Estimated by a model fitted to DFT

formula & space group & system & theory & remark & result \\
\hline
corundum Al2O3 & R-3c, no. 167 & N interstitial migration, charge state -1 & estimated r2SCAN & - & migration barrier 1.77 eV \\
monoclinic HfO2 & P21/c, no. 14 & Ru interstitial migration, charge state +3 & surrogate r2SCAN & - & migration barrier 3.47 eV \\
bixbyite Sc2O3 & Ia-3, no. 206 & Mo interstitial migration, charge state +3 & estimated HSE06 & - & migration barrier 2.33 eV \\
Si2N2O & Cmc21, no. 36 & Fe(i)–F(i) center & surrogate HSE06 & - & complex binding energy (E_F at the CBM, positive = bound) 0.5 eV \\
GaAs & - & F(As)–C(Ga) center & estimated HSE06 & - & complex binding energy (C(Ga)^{+} + F(As)^{+} -> (C(Ga)-F(As))^{2+}, positive = bound) 0.99 eV \\
cubic diamond (C) & - & V(C)–In(C) center & surrogate HSE06 & shallow levels aren't counted & E_c − ε(-/0) 3.58 eV \\
monoclinic ZrO2 & P21/c, no. 14 & O(i)–Li(Zr) center & ML-estimated HSE06 & - & complex binding energy (Li(Zr)^{3-} + O(i)^{2-} -> (Li(Zr)-O(i))^{5-}, positive = bound) -0.64 eV \\
Ge & - & Na(i)–I(Ge) center & ML-predicted HSE06 & - & complex binding energy (E_F at the VBM, positive = bound) -0.56 eV \\
HfZrO4 & Pc & Y on Zr's site next to interstitial Li, an ordered alloy & surrogate HSE06 & - & complex binding energy (Y(Zr)^{-} + Li(i)^{-} -> (Y(Zr)-Li(i))^{2-}, positive = bound) 0.07 eV \\
GaP & - & H(i)–As(Ga) center & estimated HSE06 & - & complex binding energy (E_F at the CBM, positive = bound) 0.7 eV \\
MgO & - & C(i)–Ga(Mg) center & ML-predicted HSE06 & shallow levels aren't counted & E_c − ε(2+/3+) 4.51 eV \\
quartz-type GeO2 & - & Sr(Ge)–Be(Ge) center & estimated HSE06 & shallow levels aren't counted & ε(4-/3-) − E_v 4.51 eV \\